# Learned estimates of DFT results for materials that may not exist

CsSrSbO3 (P213) by ML-r2SCAN -> bulk modulus 27.5 GPa
Pb4ZnSeS4 (I4/m) by ML-r2SCAN -> electronic permittivity 11.4
IrGa/diamond (111) stack by ML-r²SCAN with HSE06 band edges (remark: this method failed a lab check) -> electron barrier 4.43 eV
Si0.84375Ge0.15625/Si0.21875Ge0.78125 on Si(110) by ML-HSE06 + SOC (remark: this method failed a lab check) -> electron barrier from the first layer into the second 0.09 eV
BiOI monolayer supported on VTe2 by ML-r²SCAN+rVV10 -> unrelaxed work of separation 0.23 J/m²
La3TaO7 (001) [Cmcm] deposited on CaF2 (111) [Fm-3m] by ML-r²SCAN+rVV10 with HSE06 band edges -> valence offset (film less substrate) 3.19 eV
Y3Ge4 (001) [Cmcm] deposited on TaO2 (110) [P42/mnm] by ML-r²SCAN+rVV10 (remark: this method failed a lab check) -> work of separation 1.67 J/m²
Ba2SrZn6N6 (R-3m) by ML-r²SCAN, quasi-harmonic to first order -> mean linear thermal expansion at 300 K by r2SCAN 12.8 10⁻⁶/K
Pb7EuMg8O16 (Pm) by ML-r2SCAN -> shear modulus 37.5 GPa
RaPb(BO3)2 (R-3), (11-26) facet by ML-r2SCAN -> surface energy 0.69 J/m²
film of crystalline Zr3Mo on a-HfO2 by ML-r2SCAN (remark: a learned potential made the glass) -> unrelaxed work of separation 3.67 J/m²
NiIn4C2 (P21), (10-2) facet by ML-r2SCAN -> work function 3.99 eV
C14H19N3O3 (P-1), C and O on each other's sites, charge: 0 by ML-r²SCAN+rVV10 -> energy to exchange two nearby atoms 2.74 eV
TiCr2/ZnS (001) stack by ML-r2SCAN -> interface energy 0.22 J/m²
In2Se2S (C2/m), Se self-interstitial (Se_i), growth conditions most conducive to defect formation by ML-r²SCAN+rVV10 with HSE06 band edges (remark: further charges may be stable) -> formation energy with Fermi level in mid gap 0.97 eV
glassy As51Se25Ge24 by ML-r²SCAN+rVV10 (remark: a learned potential made the glass) -> density 4.72 g/cm³
Ni2ZrF8 (I222), (011) facet, from the bulk band edges by ML-r2SCAN -> ionization potential 8.86 eV
VO2F·H2O (P1) by ML-r²SCAN+rVV10 -> mean electron mass 3.8 electron masses
V3Sn/Si (001) stack, with interfacial Zn by ML-r²SCAN with HSE06 band edges (remark: this method failed a lab check) -> electron barrier 0.45 eV
Ti3Rh2Zn3 (P-62m), (10-10) facet by ML-r2SCAN -> work function 4.18 eV
SrPtIrGa2 (I-4m2) by ML-r2SCAN -> plasma frequency 4.49 eV
Sc2Mn3Zn3O12 (P21/c) by ML-r2SCAN (remark: without LO-TO splitting) -> top optical phonon 734 cm⁻¹
Y16In3Te8P6O4 (P-3m1) by ML-r2SCAN -> energy of formation -1.97 eV per atom
bilayer of GaSiTe3 by ML-r²SCAN+rVV10 (remark: this method failed a lab check) -> work of separation 0.271 J/m²